# Predictions of a model fitted to DFT for possibly hypothetical materials

| Crystal | Space group | Case | Theory | Remark | Result |
|---|---|---|---|---|---|
| amorphous tantalum yttrium oxynitride (Ta0.94Y0.06O2.026N0.276) | - | - | ML-r2SCAN+rVV10 | a learned potential made the glass | E 106 GPa |
| SrICl (110) | No. 62 | from the bulk band edges | ML-hybrid DFT (HSE06) | - | IP 7.29 eV |
| zirconia/crystalline IrC interface, with 4.5 interfacial O atoms per nm² | - | - | ML-DFT (r2SCAN) | a learned potential made the glass | work of adhesion Wad for rigid separation 3.01 J/m² |
| AlIn2Rh2 | No. 44 | - | ML-DFT (r2SCAN) | - | B0 136 GPa |
| I4/mmm TiAl3(101) on P-3m1 CaMg2N2(0001) | - | - | ML-r2SCAN+rVV10 with HSE06 band edges | this method failed a lab check | n-type barrier height 1.49 eV |
| monolayer indium monoselenide/zirconium silicon selenide interface | - | - | ML-r2SCAN+rVV10 | - | work of adhesion W_adh for rigid separation 0.28 J/m² |
| Sn2Cr3Mn2Na3Rb6F30 (212) | No. 2 | from the bulk band edges | ML-hybrid DFT (HSE06) | - | IP 6.45 eV |
| amorphous Ta73Al27 oxynitride with 50% N | - | - | ML-r2SCAN+rVV10 | a learned potential made the glass | ΔE_form -2.14 eV atom⁻¹ |
| YMg12Zr2Pd3 | C2/m | - | ML-DFT (r2SCAN) | - | estimated band gap 0.00 eV |
| Sn2Be2Mg9SbAs9 | No. 5 | - | ML-DFT (r2SCAN) | without LO-TO splitting | highest-frequency Γ mode without LO–TO splitting 415 cm-1 |
| Pd5Mn3 (100) | No. 65 | - | ML-RPBE | - | ΔE_N (RPBE) 0.38 eV |
| P-3m1 ZrSe2(0001) on F-43m InP(100) | - | - | ML-r2SCAN+rVV10 with HSE06 band edges | - | valence-band edge of ZrSe2 above that of InP -0.33 eV |
| Rb6Sb4Te6S5 | No. 216 | - | ML-G0W0 with spin-orbit coupling | - | estimated band gap 1.80 eV |
| PdIn deposited on silicon (110), with interfacial S | - | - | ML-DFT (r2SCAN) | - | interface energy E_int 0.50 J/m² |
| Al24CoC7N32 | No. 1 | - | ML-hybrid DFT (HSE06) | - | estimated band gap 2.13 eV |
| Mg3Mn2Sn5N10 | Pmma | (011) surface | an ML model of the study of adsorption in HSE06+D4 (starting from r2SCAN's structures) | - | E_ads(H) from HSE06+D4 -1.29 eV |
| iron germanide deposited on 4H-SiC (0001) | - | - | ML-DFT (r2SCAN) | - | interface energy E_int 2.21 J/m² |
| Bi0.5Y0.5ScO3/LaLu0.5Al0.5O3 heterojunction (substrate: KSbO3(001)) | - | - | an ML model of a dielectric-dependent hybrid with spin–orbit coupling | this method failed a lab check | conduction-band edge of LaAl0.5Lu0.5O3 above that of Y0.5Bi0.5ScO3 1.49 eV |
| silver niobate/lead metastannate heterojunction (substrate: SrTiO3(001)) | - | - | an ML model of a dielectric-dependent hybrid with spin–orbit coupling | this method failed a lab check | conduction-band edge of PbSnO3 above that of AgNbO3 0.70 eV |
| P63/mmc GaS(0001) on Fd-3m C(111) | - | - | ML-r2SCAN+rVV10 | this method failed a lab check | work of separation 0.84 J/m² |
| Ag2FeInSe4 | No. 2 | Va_Se | ML-hybrid DFT (HSE06) | further charges may be stable | acceptor ionization energy (1-/0) 1.13 eV |
| Ta3NaSbBr3Cl4 | No. 156 | - | ML-r2SCAN+rVV10 | - | shear modulus 13.8 GPa |
| C7H7P2NdS8 | P-1 | - | ML-r2SCAN+rVV10 | - | electron effective mass 3.0 m0 |
| amorphous yttrium hafnium oxynitride (Y0.63Hf0.37O0.951N0.49) | - | - | ML-r2SCAN+rVV10 | a learned potential made the glass | ΔE_form -3.05 eV atom⁻¹ |
| amorphous Sb66Al34 oxide | - | - | ML-r2SCAN+rVV10 | a learned potential made the glass | ΔE_form -1.97 eV atom⁻¹ |
| Pd5B | No. 14 | - | ML-revTPSS | - | estimated band gap 0.00 eV |
| CuLaTeSe (001) | No. 14 | from the bulk band edges | ML-r2SCAN+rVV10 | - | IP 4.58 eV |
| FeAs4 | No. 20 | Si_As, at the allowed chemical potentials that minimize its formation energy | ML-r2SCAN with HSE06 band edges | further charges may be stable | midgap formation energy 0.50 eV |
| Bi2Sn4Ga12S25 | No. 70 | - | ML-r2SCAN+rVV10 | - | static εr 26.3 |
| MgHg2Cd2Te5 | Imm2 | - | ML-DFT (r2SCAN) | - | electron effective mass 0.076 m0 |
| a-Hf0.45W0.45Al0.1O2.4 | - | - | ML-r2SCAN+rVV10 | a learned potential made the glass | E 67 GPa |
| Al4CoSc2Si2 | No. 139 | - | ML-DFT (r2SCAN) | - | plasma energy 3.24 eV |